Estimates, from a fitted model

One useful number: TaTlIr has an ML-estimated characteristic Debye temperature of 216 kelvin.